Surrogate-model predictions

Formula  Symmetry  System  Method  Result
theta-Al<sub>2</sub>O<sub>3</sub>  -  pair made of substitutional As on the O site and a vacant Al site  ML-hybrid DFT (HSE06)  pair binding energy for (As<sub>O</sub>-Va<sub>Al</sub>)′′ formed from As<sub>O</sub><sup>×</sup> + Va<sub>Al</sub>′′ (positive means attraction) 3.33 eV
m-HfO<sub>2</sub>  -  pair made of substitutional I on the O site and K at an interstitial site  ML-predicted hybrid DFT (HSE06)  pair binding energy for (I<sub>O</sub>-K<sub>i</sub>)<sup>••</sup> formed from I<sub>O</sub><sup>•</sup> + K<sub>i</sub><sup>•</sup> (positive means attraction) -0.02 eV
beta-Si3N4  P63/m  P on Si's site next to interstitial K  ML-hybrid DFT (HSE06)  pair binding energy for neutral defects (positive means attraction) 3.8 eV
4H-SiC  -  pair made of substitutional N on the Si site and substitutional Sn on the C site  surrogate hybrid DFT (HSE06)  pair binding energy for (N<sub>Si</sub>-Sn<sub>C</sub>)<sup>×</sup> formed from N<sub>Si</sub><sup>×</sup> + Sn<sub>C</sub><sup>×</sup> (positive means attraction) 1.86 eV
diamond cubic Si  Fd-3m  Ag on Si's site next to In on Si's site  ML-hybrid DFT (HSE06)  pair binding energy for (Ag<sub>Si</sub>-In<sub>Si</sub>)<sup>×</sup> formed from Ag<sub>Si</sub><sup>•</sup> + In<sub>Si</sub>′ (positive means attraction) 1.37 eV